Predictions of a model fitted to DFT for possibly hypothetical materials (not calculations)

ML-r2SCAN with HSE06's shift run on amorphous Y74Si26 oxynitride with 18% N (remark: a learned potential made the glass; this method failed a lab check) finished: estimated Tauc band gap = 4.26 eV